Surrogate-model predictions

We ran estimated HSE on Mg_Hf-Mn_Hf in monoclinic hafnia (remark: shallow levels aren't counted) and found that its transition level below conduction band (-4/-5) is 0.14 eV. We ran ML-HSE on La on Al's site next to Te on O's site in theta-Al2O3 in C2/m (remark: shallow levels aren't counted) and found that its transition level above valence band (+3/+2) is 0.72 eV. We ran ML-predicted HSE on Ga_O-Sn_Ga in monoclinic gallium(III) oxide and found that its binding energy (positive if they attract) (Ga_O(+3) + Sn_Ga(+1) → Ga_O–Sn_Ga(+4)) is -0.97 eV. When Ta_Hf-Ta_Hf in ordered Hf₀.₅Zr₀.₅O₂ in Pc (ordered alloy) is calculated with surrogate HSE, the binding energy (positive if they attract) (Ta_Hf(-1) + Ta_Hf(0) → Ta_Hf–Ta_Hf(-1)) is 0.28 eV.